Q: What does ML-r2SCAN with HSE06 band edges give for PdGa on Si(111) (remark: this method failed a lab check)?
A: The Ec − EF at the interface is 0.66 eV.

Task: estimate the ML-r2SCAN with HSE06 band edges result for Ta5Si3 on InGaP2(110) (remark: this method failed a lab check).
Answer: Ec − EF at the interface 0.77 eV